Q: What does ML-r2SCAN+rVV10 give for monolayer PdSe2 on Nb(110)?
A: The energy per unit area to separate the interface into unrelaxed slabs is 5.27 J/m^2.

Task: estimate the ML-r2SCAN+rVV10 result for ML PtTe<sub>2</sub>/Ru(11-20).
Answer: energy per unit area to separate the interface into unrelaxed slabs 3.17 J/m^2

Q: What does ML-r2SCAN+rVV10 give for ML phosphorene/V(110)?
A: The energy per unit area to separate the interface into unrelaxed slabs is 5.73 J/m^2.

Q: What does ML-r2SCAN+rVV10 give for ML SnO/TaC(100)?
A: The energy per unit area to separate the interface into unrelaxed slabs is 0.74 J/m^2.

Task: estimate the ML-r2SCAN+rVV10 result for ML WSe<sub>2</sub>/RhTe<sub>2</sub>.
Answer: energy per unit area to separate the interface into unrelaxed slabs 0.32 J/m^2

Q: What does ML-r2SCAN+rVV10 give for ML WS<sub>2</sub>/Ta<sub>2</sub>Se?
A: The energy per unit area to separate the interface into unrelaxed slabs is 0.34 J/m^2.

Task: estimate the ML-r2SCAN+rVV10 result for monolayer HfSe2 on Au(111).
Answer: energy per unit area to separate the interface into unrelaxed slabs 0.58 J/m^2

Task: estimate the ML-r2SCAN+rVV10 result for ML InSe/Ru(10-10).
Answer: energy per unit area to separate the interface into unrelaxed slabs 3.72 J/m^2

Task: estimate the ML-r2SCAN+rVV10 result for ML PdSe<sub>2</sub>/PdBi<sub>2</sub>.
Answer: energy per unit area to separate the interface into unrelaxed slabs 0.44 J/m^2

Q: What does ML-r2SCAN+rVV10 give for ML TiS<sub>3</sub>/PdTe<sub>2</sub>?
A: The energy per unit area to separate the interface into unrelaxed slabs is 0.32 J/m^2.

Task: estimate the ML-r2SCAN+rVV10 result for monolayer PbI2 on 1T-TaSe2.
Answer: energy per unit area to separate the interface into unrelaxed slabs 0.21 J/m^2

Task: estimate the ML-r2SCAN+rVV10 result for monolayer α-In2Se3 (tetrahedral In down) on As(0001).
Answer: energy per unit area to separate the interface into unrelaxed slabs 0.23 J/m^2